Mg1 Mo1 O6 Te1 in No. 146 by ML-hybrid DFT (HSE06) -> predicted band gap 4.1 eV
trigonal CaMg2Sb2(10-11) on hexagonal tungsten disulfide (0001) by ML-r2SCAN+rVV10 with HSE06 band edges -> valence offset (film less substrate) 1.3 eV